Neither calculated nor measured, every value below is a machine-learned model's estimate of what the named method would find. Some random noise has been added.

In the case of the Fe_i defect attached to the P3V cluster in germanium, the trap binding energy (last interstitial only, all species neutral, positive if trapped) from ML-predicted HSE06 is 3.9 eV.
With the ML-predicted HSE06 functional, the pair dissociation energy (energy needed to split the neutral pair into isolated neutral defects) for one C atom in place of a host Ge atom with one In atom in place of a host Si atom as its nearest neighbour in SiGe, ordered as zinc blende (the real alloy is random) works out to 0.8 eV.
For a system consisting of the first-neighbour pair formed by Au at an interstitial site and the Se_Ge substitutional defect in Ge (Fd-3m) (remark: all defects neutral), the ML-predicted HSE06 pairwise binding energy is about 1.05 eV.
The ML-predicted HSE06 value of the pairwise binding energy for SiGe with interstitial Hf sitting right next to substitutional Sr on the Si site (remark: all defects neutral) is about 2.4 eV.
In this work, the interstitial detachment energy (cost of moving the added interstitial far from the cluster, all species neutral) for Au at an interstitial site attached to the vacancy-dopant cluster SiV in Ge (Fd-3m) at the ML-predicted HSE06 level is 5.1 eV.
The value we adopt for the ML-predicted HSE06 binding energy (drop in energy from two distant neutral defects to one neutral pair) of the Bi_Si substitutional defect and a single Na atom replacing Si on neighbouring sites in silicon is 1.9 eV.
What does ML-predicted HSE06 give for the pair dissociation energy (energy needed to split the neutral pair into isolated neutral defects) of the nearest-neighbour pair of a vacancy on the Ge sublattice and substitutional O on the Si site in SiGe, ordered as zinc blende (the real alloy is random)? 1.7 eV.
For the defect-pair binding energy of substitutional Mg on the Si site in the first coordination shell of substitutional Ga on the Si site in silicon (remark: all defects neutral), ML-predicted HSE06 yields about 0.6 eV.
According to ML-predicted HSE06, the defect binding energy (pair and separate parts all uncharged, positive means bound) for the 1NN complex of a single S interstitial with Re on the Ge sublattice in Ge (Fd-3m) equals 1.16 eV.
The table lists the ML-predicted HSE06 defect-pair binding energy for a complex of Ti occupying one Si site and a single vanadium interstitial at nearest-neighbour separation in Si (Fd-3m) (remark: all defects neutral) as 1.68 eV.
The value we adopt for the ML-predicted HSE06 binding energy of a pair of adjacent defects in Si comprising a single Ru atom replacing Si and interstitial Au (remark: all defects neutral) is about 2.1 eV.
The entry for Cr substituting for Ge and a single Pt atom replacing Si side by side in SiGe (remark: all defects neutral) records the ML-predicted HSE06 binding energy as 0.8 eV.
Evaluating the neutral-pair binding energy (positive when the pair is more stable than its separate neutral parts) for a complex of the Bi-on-Ge substitution and an interstitial Li atom at nearest-neighbour separation in germanium with ML-predicted HSE06 gives about 0.5 eV.
We consider Sc on a host lattice site next to an interstitial Co atom in silicon, for which the ML-predicted HSE06 defect binding energy (pair and separate parts all uncharged, positive means bound) is 1.32 eV.
What does ML-predicted HSE06 give for the neutral complex binding energy of Si with Au at a site normally held by Si sitting right next to the C interstitial? 1.33 eV.
Based on ML-predicted HSE06, the association energy (energy released on pairing, with all species neutral) for Mg at a site normally held by Ge paired with the Zn-on-Si substitution at nearest-neighbour distance in SiGe (F-43m) is estimated at 1.3 eV.
